Values estimated by a neural network for real and hypothetical materials (not simulated directly)

the Al0.4375Ga0.5625As0.5P0.5/AlAs1−xPx (x = 0.75) heterojunction, coherently strained to (001)-oriented GaAs0.3125P0.6875 was studied in ML-HSE06+SOC (remark: this method failed a lab check), where its hole barrier from Al0.4375Ga0.5625As0.5P0.5 into AlAs0.25P0.75 equals 0.50 eV.
Within ML-r2SCAN+rVV10, the AsN2Se2(110) surface [#12] is found to have a vacuum work function of 5.05 eV.
An interstitial hydrogen atom (H_{i}) in Ag4Si4As4SeS3 [#160] was studied in an ML model of the study of a defect (r2SCAN, against HSE06's band edges) (remark: further charges may be stable), where its defect formation energy at mid-gap under the most favorable growth conditions equals 1.37 eV.
Within ML-r2SCAN+rVV10, Be3Te5 [#134] is found to have a bulk elastic modulus of 38.0 GPa.
GaAlSb2 [Pmn21] was studied in ML-r2SCAN+rVV10 and PBEsol+U, where its total (electronic + ionic) dielectric constant equals 14.6.
Within ML-DFT (r2SCAN), SrCa2Hf6Pd27 [#123] is found to have an ω_p of 3.34 eV.
the interface between Ru(0001) and LiNbO3(11−20) (lithium niobate structure) was studied in ML-r2SCAN+rVV10 (remark: this method failed a lab check), where its ideal work of separation equals 1.63 J m⁻².
La2RhPt7P [#166] was studied in ML-DFT (r2SCAN), where its ω_p equals 3.16 eV.